Estimated by a model fitted to DFT

When an As–Cu defect pair (As_Hf–Cuᵢ) in baddeleyite-type hafnium oxide is calculated with estimated HSE06 hybrid DFT, the binding energy (positive if they attract) (As_Hf(-1) + Cu_i(-1) → As_Hf–Cu_i(-2)) is 1.79 eV.